Estimates for ideal, clean interfaces

pyrite-type PdAs2(110)/tetragonal Ta2B(001) interface | surrogate r2SCAN+rVV10 | work of separation: 3.43 J/m²